compound & symmetry & functional & remark & result \\
\hline
Zn0.875Cd0.0625Mg0.0625S/Al0.625Ga0.375As0.625Sb0.375 on In0.375Al0.625As(001) & - & ML-HSE06 with spin–orbit coupling & this method failed a lab check & CBO (Al$_{0.625}$Ga$_{0.375}$As$_{0.625}$Sb$_{0.375}$ − Zn$_{0.875}$Cd$_{0.0625}$Mg$_{0.0625}$S) 0.56 eV \\
single-layer PbI$_2$/Ti$_2$CCl$_2$ & - & ML-r2SCAN+rVV10 with HSE06 band edges & this method failed a lab check & n-type SBH 0.56 eV \\
Zn$_2$InCu$_{11}$ & C2/m, no. 12 & ML-DFT (r2SCAN) & - & formation energy from the elements -0.01 eV per atom \\
Zr3Te & P42/n & ML-DFT (r2SCAN) & - & shear modulus G 43.3 GPa \\